Machine-learning estimates, not calculations

tetragonal ZrO2, Ta(i) diffusion, q=0 by ML-predicted DFT-r2SCAN → migration barrier 1.78 eV
wurtzite BeO, Hf(i) diffusion, q=+4 by ML-predicted DFT-r2SCAN → migration barrier 3.03 eV